Estimates for ideal, clean interfaces

ML-r²SCAN+rVV10 gives Co2MnGa(110) (Fm-3m)/K3OI(100) (Pm-3m) (remark: this method failed a lab check: work of separation) an interface separation energy of 1.29 J/m².

ML-r²SCAN+rVV10 predicts that Pnnm NiSb2(010) on P63/mmc TiSe(10-10) has an interface separation energy of 0.68 J/m².